Estimates for ideal, clean interfaces

* Fm-3m MgO (100)/R-3m KNdS₂ (10-14) junction: ML-predicted r²SCAN+rVV10 work of separation per unit area 0.49 J m⁻²
* Pnnm PtGe₂ (101)/Fm-3m CaS (100) junction: ML-predicted r²SCAN+rVV10 (remark: this method failed a lab check: work of separation) work of separation per unit area 0.74 J m⁻²
* Pnma PdSi (111)/P6₃/mmc Ru (10-10) junction: ML-predicted r²SCAN+rVV10 work of separation per unit area 4.58 J m⁻²
* Im-3m W (100)/F-43m GaAs (110) junction: ML-predicted r²SCAN+rVV10 (remark: this method failed a lab check: work of separation) work of separation per unit area 3.01 J m⁻²
* C2/m MgV₂O₆ (10-1)/C2/c BiO₂ (111) junction: ML-predicted r²SCAN+rVV10 work of separation per unit area 0.65 J m⁻²
* Fm-3m Co2FeAl(111) on Pm-3m SrMg(100): ML-predicted r²SCAN+rVV10 work of separation per unit area 2.88 J m⁻²
* P63/mmc Ti(10-11) on P4/nmm ThOS(001): ML-predicted r²SCAN+rVV10 (remark: this method failed a lab check: work of separation) work of separation per unit area 2.46 J m⁻²
* Fm-3m LaH2(111) on C2/m Y2Si2O7(110): ML-predicted r²SCAN+rVV10 (remark: this method failed a lab check: work of separation) work of separation per unit area 1.2 J m⁻²